Machine-learning estimates for possibly hypothetical materials.

Calculations on the Mg-Au-Ga compound MgAu2Ga (space group P63/mmc, #194) with ML-r²SCAN yield a Poisson coefficient of 0.327. With ML-r²SCAN, we obtain for ScY2NiIr2Al3 (space group Amm2, #38) a Poisson coefficient of 0.354. With ML-r²SCAN, we obtain for Sr4Au3As (strontium gold arsenide) (space group I4/mmm, #139) a Poisson coefficient of 0.285. With ML-r²SCAN, we obtain for SmTiS3 (space group Pnma) a Poisson coefficient of 0.294. With ML-r²SCAN, we obtain for the Hf-Mo-Zn compound Hf2MoZn (space group P4/mmm, #123) a Poisson coefficient of 0.336. With ML-r2SCAN+rVV10, we obtain for BaTeSe4 (space group P2/m, #10) a Poisson coefficient of 0.297. With ML-r²SCAN, we obtain for LiAlC (lithium aluminum carbide) (space group P4/nmm, #129) a Poisson coefficient of 0.154. With ML-r²SCAN, we obtain for Hf3Tl2B4 (hafnium thallium boride) (space group P-6m2, #187) a Poisson coefficient of 0.245. Calculations on Mg6Zn5Sn (space group Immm) with ML-r²SCAN yield a Poisson coefficient of 0.328. Calculations on the Mn-Pd-Ni compound Mn2Pd3Ni (space group Cmmm, #65) with ML-r²SCAN yield a Poisson coefficient of 0.313. Calculations on Hf2Co6B (hafnium cobalt boride) (space group Fm-3m, #225) with ML-r²SCAN yield a Poisson coefficient of 0.299. With ML-r2SCAN+rVV10, we obtain for SrScAgSe3 (space group Cmcm) a Poisson coefficient of 0.317.